Machine-learning estimates, not calculations

Within ML-predicted r2SCAN+rVV10, a film of Ca4Bi2O(001) on boron arsenide (100) is found to have a work of interfacial separation of 1.16 J m⁻².

a film of hafnium triselenide (001) on zinc oxide (11-20) was studied in ML-predicted r2SCAN+rVV10, where its work of interfacial separation equals 0.44 J m⁻².

Within ML-predicted r2SCAN+rVV10, a film of SrHg(110) on platinum(110) is found to have a work of interfacial separation of 3.61 J m⁻².

Im-3m Ra(110) on Fm-3m Yb(100) was studied in ML-predicted r2SCAN+rVV10, where its work of interfacial separation equals 0.9 J m⁻².

a film of tantalum diarsenide (10-1) on niobium monoxide (100) was studied in ML-predicted r2SCAN+rVV10, where its work of interfacial separation equals 2.62 J m⁻².

Within ML-predicted r2SCAN+rVV10, Cu(111) on RuB2(110) (ruthenium diboride structure) (remark: this method has passed no lab check, and failed one on pairs that react) is found to have a work of separation (WoS) of 3.42 J m⁻².

a film of LiPb(10-11) on neodymium metaborate (10-1) was studied in ML-predicted r2SCAN+rVV10 (remark: this method failed a lab check: work of separation), where its work of interfacial separation equals 0.9 J m⁻².

a film of platinum monogermanide (101) on lanthanum disilicate (001) was studied in ML-predicted r2SCAN+rVV10 (remark: this method failed a lab check: work of separation), where its work of interfacial separation equals 1.09 J m⁻².

Within ML-predicted r2SCAN+rVV10, a film of silver gallium sulfide (103) on MgBe2N2(10-11) is found to have a work of interfacial separation of 0.48 J m⁻².

a film of lanthanum indate (001) on InGaO3(0001) was studied in ML-predicted r2SCAN+rVV10, where its work of interfacial separation equals 2.16 J m⁻².

Within ML-predicted r2SCAN+rVV10, Pm-3m CoGa(110) on I4/mmm Gd2BiO2(103) is found to have a work of interfacial separation of 1.48 J m⁻².

Within ML-predicted r2SCAN+rVV10, Fm-3m HfN(100) on Fm-3m Mg2Ge(111) (remark: this method failed a lab check: work of separation) is found to have a work of interfacial separation of 1.09 J m⁻².

Within ML-predicted r2SCAN+rVV10, a film of scandium trialuminide (100) on MgPd(100) is found to have a work of interfacial separation of 3.72 J m⁻².

Within ML-predicted r2SCAN+rVV10, Pmmn RuB2(001) on Pnma PtSi(011) is found to have a work of interfacial separation of 3.11 J m⁻².

a film of platinum monogermanide (001) on V6Si5(110) was studied in ML-predicted r2SCAN+rVV10, where its work of interfacial separation equals 2.83 J m⁻².

Within ML-predicted r2SCAN+rVV10, a film of BaPdS2(110) on t-HfO2(100) is found to have a work of interfacial separation of 0.81 J m⁻².